Rough figures, taken from calculations and perturbed at random

- monoclinic HfO2, first-neighbour pair formed by Lu at a site normally held by Hf and substitutional Al on the Hf site: approximate HSE06 (remark: the host may rearrange around Al_Hf–Lu_Hf(+1); a lower state of Al_Hf–Lu_Hf(+1) may be missing; the host may rearrange around Al_Hf(+1)) binding energy (positive if they attract) (Fermi level at the host's own trapped hole's level) 1.4 eV